AcZr5 (21-31) surface in P6/mmm, no. 191 by ML-r2SCAN => work function 3.25 eV
YZr2N3 (111) surface in P4/mmm, no. 123 by ML-r2SCAN => work function 2.10 eV